Machine-learning estimates, not calculations

compound, method, remark, result
I4/mcm W5Si3(101) on R-3c GaF3(01-12), surrogate r2SCAN+rVV10, this method failed a lab check: work of separation, work of interfacial separation 1.25 J m-2
Ta4N5(001) (I4/m)/Ag2SiS3(001) (P2_1/c), surrogate r2SCAN+rVV10, this method failed a lab check: work of separation, work of interfacial separation 1.03 J m-2
NbSe2(0001) (P6_3/mmc)/Ag2F(10-10) (P-3m1), surrogate r2SCAN+rVV10, -, work of interfacial separation 0.85 J m-2
Ni3C(01-12) (R-3c)/SrSi6N8(100) (Imm2), surrogate r2SCAN+rVV10, this method failed a lab check: work of separation, work of interfacial separation 2.65 J m-2
V3Ge(111) (Pm-3n)/CdBr2(0001) (P6_3mc) [4H polytype], surrogate r2SCAN+rVV10, this method failed a lab check: work of separation, work of interfacial separation 0.89 J m-2
interface between Rh(111) and LaScO3(100) (orthorhombic perovskite type), surrogate r2SCAN+rVV10, this method failed a lab check: a work of adhesion's change between two substrates, work of separation (WoS) 1.64 J m-2
LaNi2(100) (Fd-3m)/TaN(10-10) (P-6m2), surrogate r2SCAN+rVV10, -, work of interfacial separation 2.5 J m-2
PtIn2(110) (Fm-3m)/ZrGe(010) (Pnma), surrogate r2SCAN+rVV10, -, work of interfacial separation 2.12 J m-2
Al2O3(0001) (R-3c)/AgBr(100) (Fm-3m), surrogate r2SCAN+rVV10, -, work of interfacial separation 0.9 J m-2
Ce(111) on TiC(110) (rock salt structure), surrogate r2SCAN+rVV10, "this method has passed no lab check, and failed one on pairs that react", work of separation (WoS) 4.06 J m-2
Pm-3m LaCd(111) on P-31m BaSb2O6(11-20), surrogate r2SCAN+rVV10, this method failed a lab check: work of separation, work of interfacial separation 3.72 J m-2
Cmcm Pd3Te2(010) on I4/m Ga2Te5(101), surrogate r2SCAN+rVV10, this method failed a lab check: work of separation, work of interfacial separation 0.9 J m-2
TiRe(111) (Pm-3m)/Ba2CaWO6(101) (I4/m), surrogate r2SCAN+rVV10, this method failed a lab check: work of separation, work of interfacial separation 1.95 J m-2
TaNi2(110) (I4/mmm)/CaTe(100) (Fm-3m), surrogate r2SCAN+rVV10, this method failed a lab check: work of separation, work of interfacial separation 1.22 J m-2
Pmmn Ag3Sn(021) on P6/mmm SrAg5(10-10), surrogate r2SCAN+rVV10, -, work of interfacial separation 1.91 J m-2
interface between Ga(010) and Ti-ended TiB2(0001) (aluminium diboride type), surrogate r2SCAN+rVV10, "this method has passed no lab check, and failed one on pairs that react", work of separation (WoS) 4.01 J m-2
MoO2(10-1) (P2_1/c)/BiGaO3(010) (Pcca), surrogate r2SCAN+rVV10, this method failed a lab check: work of separation, work of interfacial separation 0.59 J m-2
Ca(110) (Fm-3m)/CoGa(110) (Pm-3m), surrogate r2SCAN+rVV10, -, work of interfacial separation 2.01 J m-2
Fm-3m RbCl(100) on P21/c TaON(11-1), surrogate r2SCAN+rVV10, -, work of interfacial separation 0.44 J m-2
Pm-3m YAg(110) on I4/mmm Ba2ZrS4(110), surrogate r2SCAN+rVV10, this method failed a lab check: work of separation, work of interfacial separation 1.44 J m-2
PdTe(10-10) (P6_3/mmc)/FeRh(111) (Pm-3m), surrogate r2SCAN+rVV10, -, work of interfacial separation 2.45 J m-2
NbIr(101) (P4/mmm)/Na3As(0001) (P6_3/mmc), surrogate r2SCAN+rVV10, this method failed a lab check: work of separation, work of interfacial separation 1.28 J m-2
LuRh2(111) (Fd-3m)/Al(111) (Fm-3m), surrogate r2SCAN+rVV10, -, work of interfacial separation 4.25 J m-2
ScF3(100) (Pm-3m)/PrOI(001) (P4/nmm), surrogate r2SCAN+rVV10, -, work of interfacial separation 0.35 J m-2